Surrogate-model predictions for real and hypothetical materials.

compound, symmetry, case, method, remark, result
tetragonal In4Ni3OPbRh2, "P4/nmm, #129", -, ML-DFT (r2SCAN), -, energy of formation -0.4 eV/atom
Sb56Bi44 glass, -, -, ML-r²SCAN with HSE06's shift, a learned potential made the glass; this method failed a lab check, estimated Tauc gap 0.5 eV
Nb2MoO6(SO4)2, P-1, -, ML-r²SCAN+rVV10, -, hole mass 8 m_e
monoclinic Ga4In4PrSn, "C2/m, #12", -, ML-DFT (r2SCAN), -, shear modulus 14 GPa
orthorhombic GaNi5P2, "Immm, #71", -, ML-r²SCAN+D4, -, estimated band gap 0.0 eV
triclinic AsF7Pb, "P-1, #2", for T = 300 K, ML-DFT (r2SCAN), -, isotopically pure lattice thermal conductivity 0.8 W/(m K)
monoclinic As4Br9La3N2Sc6, "C2/c, #15", -, ML-r²SCAN+rVV10, -, energy of formation -1.9 eV/atom
trigonal ErHfP2, "P3, #143", "neutral vacant P site, P-rich", ML-DFT (r2SCAN), -, defect formation energy 3.9 eV
TiZr/SiO2 stack, -, -, ML-DFT (r2SCAN), a learned potential made the glass, unrelaxed work of separation 3.4 J/m²
71.8WO3–28.2Al2O3 glass (mol%), -, -, ML-DFT (r2SCAN), a learned potential made the glass, static dielectric constant 8
Al0.74Si0.26O0.919N0.474 glass, -, -, ML-hybrid DFT (HSE06), a learned potential made the glass, estimated gap with tail states 4.2 eV
trigonal O4RaZn3, "P3_121, #152", (0001) slab, ML-r²SCAN+rVV10, -, ionization energy 3.8 eV